README: all listed values are machine-learned estimates of what the stated method would give and should not be cited as calculations or measurements. Some random noise has been added.

For the film-substrate work of separation (including relaxation, with the impurity remaining on the surface where it is more stable) for an interface holding 8.9 atoms of Mn per square nanometre between Ti(0001) and rock salt-type ScN(001) (remark: not checked against measurements), the ML-predicted r2SCAN value is 3.0 J/m^2.
[ML-predicted HSE06] The trapping energy (energy released when the neutral cluster binds one more neutral interstitial) for N at an interstitial site attached to a dopant-vacancy complex of composition Bi2V in diamond-cubic germanium is 2.1 eV.
Method: ML-predicted r2SCAN; property: interface segregation energy (lowest-energy interface site minus semiconductor bulk site); structure: Te substituting for Si at the interface of SiGe(110) with an overlayer of VNi2Ga (remark: an idealized interface); value: -1.9 eV.
Next is the Ni(001)-on-Pd-terminated delafossite-type PdCoO2(0001) interface carrying O at 13.5 atoms per nm² (remark: not checked against measurements), where ML-predicted r2SCAN puts the relaxed work of separation (cost per unit area of detaching the film, with the impurity on the more favourable face) at 2.47 J/m^2.
The ML-predicted HSE06 number for the E_b for neutral pair from neutral constituents (positive = bound) of La on Ge's site next to interstitial Ag in zinc-blende SiGe (F-43m, an ordered alloy) is about 2.9 eV.
ML-predicted r2SCAN predicts the separation energy per unit area (after relaxation, impurity kept on the side that minimizes the energy) for Os(0001) deposited over 14.4 C atoms per square nanometre on B-terminated aluminium diboride-type TiB2(0001) (remark: not checked against measurements) to be 2.79 J/m^2.
The E_b (energy released on pairing) for neutral pair from neutral constituents for the Sc–Ta complex (Sc_i–Ta_i) in GaN, according to ML-predicted HSE06, is 0.6 eV.
Property: binding energy (positive if they attract) (between neutral defects); system: a Pt-for-In substitution next to an Al-for-In substitution in cubic indium sesquioxide; ML-predicted HSE06 value: -0.1 eV.
For TiN(001) deposited over 5.8e14 Al atoms per square centimetre on TiSi2(111) (C49 type) (remark: not checked against measurements), the relaxed separation work (lower of the values for leaving the impurity on the film or on the substrate) expected from ML-predicted r2SCAN is 1.2 J/m^2.
ML-predicted r2SCAN puts the segregation energy per atom (most stable interface position minus a position inside the semiconductor) for Bi substituting for Si at the a-Sc0.8Y0.2O1.5/Si(100) interface (remark: an idealized interface; a learned potential made the glass) at -0.5 eV.
